Output of a DFT surrogate for possibly hypothetical materials.

Ga at infinite dilution in Ir (iridium) (Fm-3m, cubic) was studied in ML-r2SCAN, where its heat of solution from its element equals -0.46 eV.

Within ML-r²SCAN with hybrid band edges, Zr0.2Ti0.8O2 on GaN (remark: a learned potential made the glass; this method failed a lab check) is found to have an electron barrier of 0.67 eV.

Within ML-r²SCAN+rVV10, Fm-3m LaN(100) on Fd-3m CoAl2O4(100) (remark: this method failed a lab check) is found to have a work of separation of 2.08 J/m².

Within ML-r²SCAN+rVV10, double-layer AgNH3I (remark: this method failed a lab check) is found to have a work of separation of 0.303 J/m².

Within ML-HSE06+SOC, the ZnSe/In0.5Al0.375Ga0.125P interface grown on GaP(001) (remark: this method failed a lab check) is found to have an electron barrier from the first layer into the second of -0.18 eV.

hexagonal CuI(11-20)/monoclinic Ga2O3(100) was studied in ML-r²SCAN+rVV10 with HSE06 band edges, where its valence offset (film less substrate) equals 3.03 eV.

Within ML-r2SCAN, the BaBAsO5(0001) surface (P3_121, trigonal) is found to have an ionization energy of 5.08 eV.

Within ML-HSE06, Mg30CoAlO32 (P4/mmm, tetragonal) is found to have a predicted band gap of 2.66 eV.